# Learned estimates of DFT results

ML-r²SCAN run on KGaO2 in R-3m finished: effective mass (holes) = 2.38 mₑ
ML-r2SCAN+rVV10 run on C22H24Y2O16 in P-1 finished: effective mass (holes) = 11.6 mₑ